This document contains no calculations or measurements, only machine-learned estimates of what each named method would give. Some random noise has been added.

The entry for Nb(110) deposited over Ti at an areal density of 6.8 nm^-2 on tugarinovite-type MoO2(010) (remark: not checked against measurements) records the ML-predicted r2SCAN separation energy per unit area (after relaxation, impurity kept on the side that minimizes the energy) as 2.5 J/m².
ML-predicted r2SCAN+rVV10 | a layer of Al3Sc(111) on a substrate of TiSi2(001) (C49 structure) with 9.1e14 Cl atoms per square centimetre sandwiched between them (remark: this method has passed no lab check, and failed one on pairs that react) | work of separation (relaxed, with the impurity staying on whichever surface gives the lower energy) | 0.5 J/m2
The ML-predicted r2SCAN number for the relaxed separation work (lower of the values for leaving the impurity on the film or on the substrate) of the In(101)/Al-ended 211 MAX-type Ta2AlC(0001) interface with Cl at a coverage of 0.80 ML (remark: not checked against measurements) is 0.1 J/m².
The entry for ZnAl2O4(001) (spinel structure) coated with Sn(100), with Zr at an areal density of 8.5 nm^-2 at the boundary (remark: not checked against measurements) records the ML-predicted r2SCAN relaxed interfacial work of separation as 1.60 J/m2.
With ML-predicted r2SCAN+rVV10, the work of separation (relaxed, with the impurity staying on whichever surface gives the lower energy) for Zn(0001) on Al2O3(0001) (corundum structure) with 1.3e15 Zr atoms per square centimetre where the two meet (remark: this method failed a lab check: a work of adhesion's change between two substrates) is 2.82 J/m2.
At the ML-predicted r2SCAN level, the work of adhesion (energy per area to part the interface into relaxed surfaces, leaving the impurity where the energy is lower) for the W(110)/orthorhombic perovskite-type LaScO3(100) interface after the addition of an amount of N equivalent to 1.00 ML (remark: not checked against measurements) is 0.2 J/m2.
We consider the Sb(0001)-on-TaSi2(10-11) (C40 structure) interface carrying 2.0 atoms/nm² of B (remark: not checked against measurements), for which the ML-predicted r2SCAN relaxed separation work is about 0.7 J/m2.
For Al(111) on LiF(001) (rock salt structure) with 1/3 ML of O between them (remark: not checked against measurements), the work of adhesion (energy per area to part the interface into relaxed surfaces, leaving the impurity where the energy is lower) at the ML-predicted r2SCAN level of theory is 0.22 J/m2.
Estimated interfacial work of separation (both surfaces relaxed, impurity retained by the one that binds it more strongly) for Os(0001) deposited over 6.4 atoms of O per square nanometre on Ni2Si(210) (Co2Si structure) (remark: this method has passed no lab check, and failed one on pairs that react) (ML-predicted r2SCAN+rVV10): 2.66 J/m².
